# Estimates from a network trained on simulations for possibly hypothetical materials (not first-principles results)

When the Cu host with N solute at T = 400 K is calculated with ML-r²SCAN, the free energy of grain boundary segregation is -0.7 eV.